* F$_{16}$H$_{10}$CdN$_{6}$S$_{2}$ (space group P2$_{1}$/m): ML-r²SCAN+rVV10 highest zone-center longitudinal optical phonon frequency 3778 cm^-1
* SrCaBaSb$_{2}$ (space group Cmc2$_{1}$): ML-r²SCAN+rVV10 highest zone-center longitudinal optical phonon frequency 214 cm^-1
* CuY$_{4}$Ba$_{2}$S$_{2}$O$_{13}$ (space group I4/m): ML-r²SCAN+rVV10 highest zone-center longitudinal optical phonon frequency 944 cm^-1
* Ca$_{4}$NaSb$_{3}$O$_{12}$ (space group Im$\bar{3}$m): ML-DFT-r2SCAN highest zone-center longitudinal optical phonon frequency 789 cm^-1
* In$_{7}$Ho$_{7}$Ca$_{7}$SeO$_{30}$ (space group Pmn2$_{1}$): ML-DFT-r2SCAN highest zone-center longitudinal optical phonon frequency 688 cm^-1
* NiSrF$_{4}$ (space group I4/mcm): ML-r²SCAN+U highest zone-center longitudinal optical phonon frequency 535 cm^-1
* BaTiF5 (space group P212121): ML-r²SCAN+U highest zone-center longitudinal optical phonon frequency 629 cm^-1
* cesium ozonide (space group I4/mcm): ML-DFT-r2SCAN highest zone-center longitudinal optical phonon frequency 1084 cm^-1
* Na4Ca6GdScCl22 (space group Cmc21): ML-r²SCAN+rVV10 highest zone-center longitudinal optical phonon frequency 339 cm^-1
* MnZnBi$_{2}$O$_{6}$ (space group R3): ML-r²SCAN+U highest zone-center longitudinal optical phonon frequency 651 cm^-1
* Rb2NaAl3F12 (space group P21/m): ML-DFT-r2SCAN highest zone-center longitudinal optical phonon frequency 770 cm^-1
* MnLa$_{4}$OS$_{6}$ (space group P6$_{3}$mc): ML-DFT-r2SCAN highest zone-center longitudinal optical phonon frequency 404 cm^-1
* AlBeZnLiS$_{4}$ (space group Pc): ML-r²SCAN+rVV10 highest zone-center longitudinal optical phonon frequency 584 cm^-1
* ScLaBr$_{6}$ (space group C2): ML-r²SCAN+rVV10 highest zone-center longitudinal optical phonon frequency 290 cm^-1
* Ge2MnO4 (space group Cmmm): ML-r²SCAN+U highest zone-center longitudinal optical phonon frequency 699 cm^-1
* Mo$_{3}$InCd$_{2}$Se$_{8}$ (space group P1): ML-DFT-r2SCAN highest zone-center longitudinal optical phonon frequency 281 cm^-1
* Zn$_{2}$Ba$_{2}$As$_{2}$O (space group C2/m): ML-DFT-r2SCAN highest zone-center longitudinal optical phonon frequency 466 cm^-1
* In$_{4}$Au$_{3}$LaO$_{12}$ (space group Im$\bar{3}$): ML-DFT-r2SCAN highest zone-center longitudinal optical phonon frequency 646 cm^-1
* Sc$_{2}$Ba$_{3}$TeO$_{9}$ (space group P6$_{3}$mc): ML-DFT-r2SCAN highest zone-center longitudinal optical phonon frequency 790 cm^-1
* magnesium selenide (space group R3m): ML-r²SCAN+rVV10 highest zone-center longitudinal optical phonon frequency 351 cm^-1
* Sc$_{2}$CoH$_{6}$C$_{4}$O$_{8}$ (space group P1): ML-r²SCAN+U+rVV10 highest zone-center longitudinal optical phonon frequency 3241 cm^-1
* Pb$_{3}$Tl$_{4}$Sc$_{3}$Br$_{3}$O$_{24}$ (space group P6$_{3}$22): ML-DFT-r2SCAN highest zone-center longitudinal optical phonon frequency 763 cm^-1
* BaCu(TeS3)2 (space group C2/c): ML-DFT-r2SCAN highest zone-center longitudinal optical phonon frequency 391 cm^-1
* Li2KAl3F12 (space group P21/m): ML-DFT-r2SCAN highest zone-center longitudinal optical phonon frequency 792 cm^-1